Output of a DFT surrogate for known or invented materials (not simulated directly)

Co(0001) coating on Ta-terminated Ta2N(10−11); ML-r²SCAN+rVV10 (remark: this method failed a lab check); work of separation 4.7 J/m²
Tl(0001) on C-ended Ti3AlC(111) (antiperovskite structure); ML-r²SCAN+rVV10 (remark: this method failed a lab check); work of separation 1.6 J/m²
Ta(110) coating on SrO(001); ML-r²SCAN+rVV10 (remark: this method failed a lab check); work of separation 1.3 J/m²
Cu3Au(111) coating on TiSi-terminated Ti5Si3(10−11); ML-r²SCAN+rVV10 (remark: this method failed a lab check); work of separation 3.0 J/m²
Sr(111) on Si3N4(10−10) (α-silicon nitride structure); ML-r²SCAN+rVV10 (remark: this method failed a lab check); work of separation 2.4 J/m²
TiAl(101) on ZrN(001) (rock salt structure); ML-r²SCAN+rVV10 (remark: this method failed a lab check); work of separation 2.4 J/m²
K(110) coating on TiO2-terminated BaTiO3(001); ML-r²SCAN+rVV10 (remark: this method failed a lab check); work of separation 1.2 J/m²
Tl(0001) on Ti-ended CaTiO3(010) (orthorhombic perovskite structure); ML-r²SCAN+rVV10 (remark: this method failed a lab check); work of separation 0.6 J/m²
Bi(0001) on Sc2O3(110) (bixbyite structure); ML-r²SCAN+rVV10 (remark: this method failed a lab check); work of separation 0.4 J/m²
Be(0001) coating on SnO2-terminated BaSnO3(001); ML-r²SCAN+rVV10 (remark: this method failed a lab check); work of separation 1.9 J/m²
Al(001) coating on MoO3(100); ML-r²SCAN+rVV10 (remark: this method failed a lab check); work of separation 2.3 J/m²
Cd(0001) coating on Mo2C(110); ML-r²SCAN+rVV10 (remark: this method failed a lab check); work of separation 2.4 J/m²
Ga(010) on Pd2Si(11−21) (Fe2P structure); ML-r²SCAN+rVV10 (remark: this method failed a lab check); work of separation 2.4 J/m²
Sn(100) coating on MgF2(101); ML-r²SCAN+rVV10 (remark: this method failed a lab check); work of separation 0.3 J/m²
RuAl(110) coating on CoSi2(110); ML-r²SCAN+rVV10 (remark: this method failed a lab check); work of separation 4.2 J/m²
Re(0001) coating on KTaO3(110); ML-r²SCAN+rVV10 (remark: this method failed a lab check); work of separation 1.3 J/m²